Output of a DFT surrogate.

Calculations on a V_{P} center in trigonal AgScP₂S₆ (P-31c) (in the growth environment that most promotes this defect) with ML-r2SCAN+rVV10 with HSE06 band edges (remark: further charges may be stable) yield a formation energy for EF in the middle of the band gap of 2.2 eV.

With ML-r2SCAN with HSE06 band edges, we obtain for an Ag_{V} center in triclinic Ag₂V₂O₇ (P-1) (in the growth environment that most promotes this defect) (remark: further charges may be stable) a formation energy for EF in the middle of the band gap of 3.2 eV.

Calculations on a V_{Na} center in monoclinic NaBiTeS (P2₁/m) (in the growth environment that most promotes this defect) with ML-r2SCAN+rVV10 with HSE06 band edges (remark: further charges may be stable) yield a formation energy for EF in the middle of the band gap of 0.3 eV.

Calculations on Si on Al's site in LiAlTe2 (I-42d) (in the growth that favours it most) with ML-r2SCAN+rVV10 with HSE06 band edges (remark: further charges may be stable) yield a formation energy for EF in the middle of the band gap of 0.9 eV.